| formula | symmetry | system | method | remark | result |
|---|---|---|---|---|---|
| Sr5In2Al3Sn | P-6m2 | - | ML-r2SCAN | - | ΔEf -0.50 eV atom⁻¹ |
| monoclinic Fe1 O28 Ru4 V4 Y7 | P2/m | - | ML-r²SCAN+U | - | shear modulus μ 95 GPa |
| amorphous Bi64Al36 oxide | - | - | ML-r²SCAN+rVV10 | a learned potential made the glass | ΔEf -1.98 eV atom⁻¹ |
| tetragonal tin(II) chloride fluoride | P4/nmm | - | ML-r2SCAN | - | ion-clamped dielectric constant 4.43 |
| cubic La16 Mg1 Pb15 | Im-3m | - | ML-HSEsol | - | estimated Eg 0.00 eV |
| orthorhombic Ni1 Sb7 Zr3 | Pnma | - | ML-r2SCAN | - | ΔEf -0.54 eV atom⁻¹ |
| amorphous Hf65Al17Ta9Zr9 oxide | - | - | ML-r²SCAN+rVV10 | a learned potential made the glass | elastic modulus 147 GPa |
| TiTa2Mn | P4/mmm | - | ML-r2SCAN | - | ΔEf -0.01 eV atom⁻¹ |
| tetragonal Pd1 S2 Zn1 | I4122 | temperature: 300 | ML-r2SCAN | - | direction-averaged phonon thermal conductivity of the isotopically pure crystal at room temperature from the Boltzmann transport equation with r2SCAN 10.9 W m⁻¹ K⁻¹ |
| monoclinic Co3 Ti1 Zr3 | C2/m | - | ML-r2SCAN | - | K0 132 GPa |
| orthorhombic Bi2 O6 Pd1 Ra2 | Immm | neutral O vacancy, oxygen-rich environment | ML-r2SCAN | - | formation energy E_f 2.52 eV |
| monoclinic Cl3 F21 Mg8 Rb8 | Cm | - | ML-r²SCAN+U and HSE06 | - | total (electronic + ionic) dielectric constant 7.4 |
| Hf4ZrZn | P4/mmm | (113) surface | ML-PBEsol | - | work function 3.98 eV |
| cubic F8 Li6 Ni1 | Fm-3m | (111) slab, from the bulk band edges | ML-r²SCAN+U | - | VBM depth below vacuum 6.64 eV |
| monoclinic Br8 Cs1 Mo1 Tl2 | P2/m | - | ML-r²SCAN+U+rVV10 | - | estimated Eg 0.00 eV |
| Si0.125Ge0.875/Si0.5Ge0.5 on Si0.03Ge0.97(001) | - | - | ML-HSE06 with spin–orbit coupling | this method failed a lab check | ΔEv (Si0.125Ge0.875 relative to Si0.5Ge0.5) 0.21 eV |